{"compound": "CuMg7Zn8Be15AlS32", "space_group": "P-42m", "method": "ML-DFT-r2SCAN", "formation enthalpy [eV per atom]": -1.20}
{"compound": "amorphous BLaOx (B:La = 50:50)", "method": "ML-r²SCAN with HSE06's shift", "remark": "a learned potential made the glass; this method failed a lab check", "estimated Tauc gap [eV]": 6.06}
{"compound": "amorphous SrSiOx (Sr:Si = 79:21)", "method": "ML-DFT-r2SCAN", "remark": "a learned potential made the glass", "static dielectric constant": 12.4}
{"compound": "amorphous Ta2Zr2O9 deposited on Ge", "method": "ML-r²SCAN with hybrid band edges", "remark": "a learned potential made the glass; this method failed a lab check", "conduction band offset (Ta2Zr2O9 relative to Ge) [eV]": 1.88}
{"compound": "junction between PbTiO3 and Ba0.5Pb0.5TiO3, (001) orientation, at the in-plane lattice constant of KTaO3", "method": "an ML model of a dielectric-dependent hybrid+SOC", "remark": "this method failed a lab check", "valence-band edge of PbTiO3 above that of Ba0.5Pb0.5TiO3 [eV]": 0.25}
{"compound": "amorphous Ge–As–Se (45 at.% Ge, 24 at.% As and 31 at.% Se)", "method": "ML-r²SCAN+rVV10", "remark": "a learned potential made the glass", "mass per unit volume [g/cm^3]": 4.87}
{"compound": "Nd2CuGe2", "space_group": "P4/mbm", "method": "ML-DFT-r2SCAN", "remark": "4f levels left out", "estimated E_gap [eV]": 0.00}
{"compound": "lithium thioindate", "space_group": "#5", "method": "ML-r²SCAN+rVV10", "shear modulus G [GPa]": 16.1}
{"compound": "junction between GaAs and Al0.375Ga0.625As0.0625Sb0.9375, (001) orientation, at the in-plane lattice constant of GaAs", "method": "ML-HSE06+SOC", "remark": "this method failed a lab check", "conduction-band edge of Al0.375Ga0.625As0.0625Sb0.9375 above that of GaAs [eV]": 0.13}
{"compound": "FeGa2S4 bilayer", "method": "ML-r²SCAN+rVV10", "remark": "this method failed a lab check", "energy per unit area required to separate the layers [J/m^2]": 0.263}
{"compound": "Sc5RuIn2", "space_group": "#55", "method": "ML-DFT-r2SCAN", "plasma energy [eV]": 2.14}
{"compound": "ordered AgGa0.5Al0.5O2", "space_group": "#164", "system": "N_{O} center", "method": "ML-DD-RSH-CAM", "remark": "further charges may be stable", "acceptor ionization energy (0/1−) [eV]": 1.47}